According to ML-r2SCAN+rVV10, I4/mmm In(110) on Pnma Ni2Ge(001) has a contact potential difference Φ(film) − Φ(substrate) of -0.64 eV.
According to ML-r2SCAN+rVV10, a Mo(110)/ScSb(100) stack has a contact potential difference Φ(film) − Φ(substrate) of 0.43 eV.
At the ML-r2SCAN+rVV10 level, P-62m Pd2Ge(10-10) on P63/mmc Mg(0001) shows a contact potential difference Φ(film) − Φ(substrate) of 0.80 eV.
At the ML-r2SCAN+rVV10 level, a Dy(0001)/CuAl(11-2) stack shows a contact potential difference Φ(film) − Φ(substrate) of -1.00 eV.
According to ML-r2SCAN+rVV10, I4/mcm W2B(101) on Pmmn Ag3Sn(001) has a contact potential difference Φ(film) − Φ(substrate) of -0.02 eV.
At the ML-r2SCAN+rVV10 level, a Bi2Ir2O7(110)/MnPt(001) stack, coincidence cell 3 shows a contact potential difference Φ(film) − Φ(substrate) of 0.41 eV.
According to ML-r2SCAN+rVV10, Pm-3m FeRh(111) on P4/mmm TaRu(110), fit 2 has a contact potential difference Φ(film) − Φ(substrate) of -0.24 eV.
According to ML-r2SCAN+rVV10, a Fe(111)/MnAl(201) stack has a contact potential difference Φ(film) − Φ(substrate) of -0.42 eV.
According to ML-r2SCAN+rVV10, a Co2Al9(001)/Cu(111) stack, coincidence cell 3 has a contact potential difference Φ(film) − Φ(substrate) of -0.61 eV.
At the ML-r2SCAN+rVV10 level, P6/mmm CoSn(0001) on P4/mmm CuAu(101) shows a contact potential difference Φ(film) − Φ(substrate) of -0.39 eV.
At the ML-r2SCAN+rVV10 level, a Pt3Te4(0001)/NdHg(100) stack shows a contact potential difference Φ(film) − Φ(substrate) of 1.70 eV.
At the ML-r2SCAN+rVV10 level, P63/mmc Ti2AlC(0001) on P42/n Hf3Ge(110) shows a contact potential difference Φ(film) − Φ(substrate) of 0.81 eV.
According to ML-r2SCAN+rVV10, a ThP(100)/IrSi(010) stack has a contact potential difference Φ(film) − Φ(substrate) of -2.17 eV.
At the ML-r2SCAN+rVV10 level, a Rh(110)/ZrGe2(010) stack shows a contact potential difference Φ(film) − Φ(substrate) of 0.30 eV.
At the ML-r2SCAN+rVV10 level, an Ag(111)/Gd2BiO2(101) stack, coincidence cell 3 shows a contact potential difference Φ(film) − Φ(substrate) of 1.33 eV.
According to ML-r2SCAN+rVV10, a TaB2(0001)/Ni3Se2(10-11) stack has a contact potential difference Φ(film) − Φ(substrate) of 0.29 eV.